{"formula": "CuGe4Se11", "sg": "P4_2/mmc, tetragonal", "case": "(100) surface, from the bulk band edges", "xc": "ML-HSE06", "IP [eV]": 5.96}
{"formula": "La2PbS4", "sg": "Pnma", "case": "(100) surface, from the bulk band edges", "xc": "ML-r2SCAN+rVV10", "IP [eV]": 5.59}
{"formula": "Cs2PtC2", "sg": "P-3m1, trigonal", "case": "(01-13) surface, from the bulk band edges", "xc": "ML-r2SCAN", "IP [eV]": 2.27}
{"formula": "iron orthotantalate", "sg": "I4_1md, tetragonal", "case": "(110) surface, from the bulk band edges", "xc": "ML-HSE06", "IP [eV]": 8.66}
{"formula": "Sr2MnO4", "sg": "Pnma, orthorhombic", "case": "(100) surface, from the bulk band edges", "xc": "ML-HSE06", "IP [eV]": 4.71}
{"formula": "zirconium orthogermanate", "sg": "I4_1/a, tetragonal", "case": "(101) surface, from the bulk band edges", "xc": "ML-r2SCAN", "IP [eV]": 7.05}
{"formula": "potassium hexafluoroiridate(V)", "sg": "R-3, rhombohedral", "case": "(01-12) surface, from the bulk band edges", "xc": "ML-r2SCAN", "IP [eV]": 7.24}
{"formula": "Sb2MgO4", "sg": "C2/m", "case": "(20-1) surface, from the bulk band edges", "xc": "ML-HSE06", "IP [eV]": 5.95}
{"formula": "Ca2Zn3Ni3O8", "sg": "Pm-3n, cubic", "case": "(110) surface, from the bulk band edges", "xc": "ML-r2SCAN", "IP [eV]": 4.56}
{"formula": "InNb2O6", "sg": "P-1, triclinic", "case": "(110) surface, from the bulk band edges", "xc": "ML-HSE06", "IP [eV]": 6.27}
{"formula": "KSbF4", "sg": "Pmmn", "case": "(201) surface, from the bulk band edges", "xc": "ML-HSE06", "IP [eV]": 7.39}
{"formula": "Tl2PbGeS4", "sg": "P21/c", "case": "(100) surface, from the bulk band edges", "xc": "ML-r2SCAN+rVV10", "IP [eV]": 5.23}